Rb2Mg6O7 in P4_2/mnm was studied in ML-HSE06 with spin-orbit coupling where it matters, over all directions, where its effective mass of electrons equals 0.40 m0. LaTiSbO6 in Pna21 was studied in ML-r²SCAN, where its effective mass of electrons equals 1.83 m0. TmAgP2Se6 in P-31c was studied in ML-r²SCAN+rVV10, where its effective mass of electrons equals 1.35 m0. Within ML-r²SCAN+rVV10, CaLu2Se4 in I422 is found to have an effective mass of electrons of 0.43 m0. Within ML-r²SCAN+rVV10, C4H4IN3 in Cmce is found to have an effective mass of electrons of 4.0 m0. RbTiF3 in P-1 was studied in ML-r²SCAN+U+rVV10, where its effective mass of electrons equals 2.14 m0. Ge7H12O10AsS in P-1 was studied in ML-r²SCAN+rVV10, where its effective mass of electrons equals 2.21 m0. RbAgFeF5 in C2/c was studied in ML-r²SCAN, where its effective mass of electrons equals 20.2 m0. Cu6H8C8BrN12F in P-1 was studied in ML-r²SCAN+rVV10, where its effective mass of electrons equals 2.9 m0. Within ML-r²SCAN+rVV10, Gd3CCl5 in P-1 is found to have an effective mass of electrons of 4.9 m0. Ta2CoRhSn2 in Pm was studied in ML-r²SCAN, where its effective mass of electrons equals 0.84 m0. KCaLaCl6 in P-31c was studied in ML-r²SCAN+rVV10, where its effective mass of electrons equals 41 m0.